Machine-learning estimates, not calculations

Calculations on an oxygen interstitial next to an oxygen interstitial (O_i–O_i) in Ge with estimated HSE06 yield a binding energy (positive if they attract) (Fermi level at the conduction band's bottom) of 0.6 eV.

Calculations on substitutional rhenium on the silicon site next to substitutional vanadium on the silicon site in 4H-SiC with ML-estimated HSE06 yield a binding energy (positive if they attract) (Re_Si(-1) + vanadium_Si(-1) → Re_Si–vanadium_Si(-2)) of 0.16 eV.

With ML-HSE06, we obtain for substitutional beryllium on the aluminum site next to substitutional silicon on the oxygen site (BeAl–SiO) in corundum (Al2O3) a binding energy (positive if they attract) (Be_Al(-1) + Si_O(-1) → Be_Al–Si_O(-2)) of 0.01 eV.

Calculations on substitutional barium next to a silicon self-interstitial (Ba_Si–Si_i) in Si with estimated HSE06 yield a binding energy (positive if they attract) (Ba_Si(0) + Si_i(+2) → Ba_Si–Si_i(+2)) of 2.39 eV.

Calculations on substitutional lanthanum on the hafnium site next to an oxygen self-interstitial (La_Hf–O_i) in monoclinic HfO2 with ML-HSE06 yield a binding energy (positive if they attract) (La_Hf(-1) + O_i(+1) → La_Hf–O_i(0)) of 0.92 eV.

Calculations on substitutional magnesium on the silicon site next to substitutional rhenium on the silicon site (MgSi–ReSi) in α-quartz SiO2 (P3221, No. 154) with estimated HSE06 yield a binding energy (positive if they attract) (Mg_Si(-2) + Re_Si(+1) → Mg_Si–Re_Si(-1)) of 2.39 eV.

With estimated HSE06, we obtain for substitutional aluminum on the gallium site next to substitutional sodium on the indium site (AlGa–NaIn) in CuAu-I ordered InGaAs2 (modeled as an ordered alloy) a binding energy (positive if they attract) (Fermi level at the conduction band's bottom) of -0.07 eV.

Calculations on substitutional silver on the indium site next to antisite indium on the phosphorus sublattice (AgIn–InP) in InP with ML-HSE06 yield a binding energy (positive if they attract) (Ag_In(-2) + In_P(0) → Ag_In–In_P(-2)) of 0.71 eV.

Calculations on substitutional chlorine on the nitrogen site next to a gallium vacancy defect (ClN–VGa) in GaN with ML-estimated HSE06 yield a binding energy (positive if they attract) (Cl_N(+2) + v_Ga(-1) → Cl_N–v_Ga(+1)) of 3.22 eV.

With ML-HSE06, we obtain for substitutional lanthanum on the gallium site next to an arsenic vacancy defect (LaGa–VAs) in GaAs a binding energy (positive if they attract) (La_Ga(0) + v_As(+1) → La_Ga–v_As(+1)) of 1.07 eV.

Calculations on substitutional antimony on the silicon site next to a fluorine interstitial (Sb_Si–F_i) in zinc-blende SiGe (modeled as an ordered alloy) with ML-HSE06 yield a binding energy (positive if they attract) (between neutral defects) of 1.5 eV.

Calculations on substitutional phosphorus on the silicon site next to a carbon interstitial (P_Si–C_i) in β-Si3N4 with estimated HSE06 yield a binding energy (positive if they attract) (P_Si(-1) + C_i(-2) → P_Si–C_i(-3)) of 1.03 eV.

Calculations on substitutional arsenic on the nitrogen site next to substitutional gallium on the nitrogen site (AsN–GaN) in AlN with ML-estimated HSE06 yield a binding energy (positive if they attract) (As_N(0) + Ga_N(+2) → As_N–Ga_N(+2)) of 1.24 eV.

With surrogate HSE06, we obtain for substitutional iron on the silicon site next to a hydrogen interstitial (Fe_Si–H_i) in hafnon (HfSiO4) a binding energy (positive if they attract) (Fermi level at the conduction band's bottom) of -0.33 eV.

With ML-predicted HSE06, we obtain for substitutional nitrogen on the oxygen site next to a copper vacancy defect (NO–VCu) in cuprite (Cu2O) a binding energy (positive if they attract) (N_O(+1) + v_Cu(0) → N_O–v_Cu(+1)) of 1.54 eV.

Calculations on substitutional boron next to substitutional bismuth (BC–BiC) in cubic diamond (C) with ML-estimated HSE06 yield a binding energy (positive if they attract) (B_C(-1) + Bi_C(+1) + h⁺ → B_C–Bi_C(+1)) of 2.27 eV.